Rough figures, taken from calculations and perturbed at random

At the approximate HSE06 level, migration of the As interstitial in ordered crystalline IGZO (P2/m) (3+ charge state) shows a migration barrier (along [0 1 0]) of 1.15 eV. According to approximate HSE06, a Ca_Al-N_O pair in sapphire (alumina) has a binding energy (positive if they attract) (Fermi level at mid-gap) of -1.13 eV. At the approximate HSE06 level, an O_i-O_i pair in germanium (Ge) shows a binding energy (positive if they attract) (between neutral defects) of 0.1 eV. At the approximate HSE06 level, La on Hf's site next to Mg on Hf's site in HfO2 (Pca21) (remark: the host may rearrange around Mg_Hf(0)) shows a binding energy (positive if they attract) (between neutral defects) of 0.99 eV. According to approximate r2SCAN, migration of the Ga interstitial in α-quartz silica (P3_221) (1+ charge state) has a migration barrier (along [0 0 1]) of 0.42 eV. According to approximate HSE06, a Be_In-Zn_In pair in indium phosphide (InP) has a binding energy (positive if they attract) (Be_In(-1) + Zn_In(-1) → Be_In–Zn_In(-2)) of -0.26 eV. According to approximate HSE06, C on S's site next to Se on S's site in 2H-MoS2 (P63/mmc) (remark: C_S–Se_S(-1) has its parts in two layers; C_S–Se_S(-2) has its parts in two layers) has a transition level above valence band (-1/-2) of 1.7 eV. According to approximate HSE06, a Va_Hf-H_i pair in hafnon (hafnium silicate) (remark: the host may rearrange around v_Hf–H_i(+2); the host may rearrange around v_Hf–H_i(+1)) has a transition level below conduction band (+2/+1) of 6.58 eV. According to approximate r2SCAN, vacancy-mediated Zr diffusion on the Co sublattice in fluorite-type cobalt disilicide (Fm-3m) has a migration barrier (in all three dimensions) of 2.37 eV. According to approximate HSE06, a F_O-Va_Ti pair in anatase (titanium dioxide) (remark: the host may rearrange around F_O–v_Ti(+1)) has a transition level above valence band (+1/-3) of 1.58 eV. According to approximate HSE06, a C_Si-Va_Si pair in zinc-blende Si0.5Ge0.5 (F-43m) (atomically ordered alloy) (remark: C_Si–v_Si(-2) can rearrange into a lower defect; C_Si–v_Si can rearrange into a lower defect) has a transition level below conduction band (-1/-2) of 0.16 eV. At the approximate r2SCAN level, migration of the Cu interstitial in rutile tin dioxide (P4_2/mnm) (2+ charge state, unpaired electrons: 1) shows a migration barrier (along [0 0 1]) of 0.16 eV.